crystal & space group & system & method & result \\
\hline
InCd3Tl2RbI11 & Cmcm, no. 63 & - & ML-r2SCAN + SOC & valence-band spin splitting Δ_v 0.00 meV \\
Ga2Mo3O12 & Pbcn & (100) surface, from the bulk band edges & ML-HSE06 & electron affinity χ 4.27 eV \\